Estimated by a model fitted to DFT

## hexagonal niobium diboride (101̄1) on top of hexagonal niobium gallium carbide (0001)
ML-r2SCAN+rVV10 results
work of separation per unit area: 4.63 J/m^2

## monoclinic Cu₆Sn₅(100) on top of tetragonal Nb₅Se₄(100)
ML-r2SCAN+rVV10 results
work of separation per unit area: 0.83 J/m^2

## fcc copper(111) on top of cubic thorium mononitride (111)
ML-r2SCAN+rVV10 results
work of separation per unit area: 3.18 J/m^2

## Pbcn V2C(111) on F-43m ZnTe(110)
ML-r2SCAN+rVV10 results
remark: this method failed a lab check: work of separation
work of separation per unit area: 1.96 J/m^2